formula & symmetry & system & method & remark & result \\
\hline
BCN & Pm & (101) surface, from the bulk band edges & ML-DFT (r2SCAN) & - & E$_{vac}$ − E$_{VBM}$ 5.5 eV \\
Mg$_{26}$O$_{25}$ & P4/mmm & neutral vacant oxygen site, O-rich chemical potentials & ML-DFT (r2SCAN) & - & E$_f$ 6.4 eV \\
Y(0001) contact to 1L-PtTe$_2$ & - & - & ML-r2SCAN+rVV10 with HSE06 band edges & this method failed a lab check & Schottky barrier height for electrons 1.0 eV \\
Ba2GaHP4O14 & P-1 & K on H's site & ML-hybrid DFT (HSE06) & further charges may be stable & (0/1-) thermodynamic transition level above the valence band edge 2.9 eV \\